Machine-learning estimates, not calculations

ML-estimated DFT-HSE06 gives interstitial Cu next to interstitial F in wurtzite GaN (space group P63mc) an association energy (Fermi energy at mid-gap, energy cost of separating the pair) of 0.92 eV.